Q: What does ML-r²SCAN give for CaMg<sub>5</sub>Ta<sub>2</sub>S<sub>2</sub>N<sub>6</sub> (P4bm)?
A: The electronic permittivity is 5.98.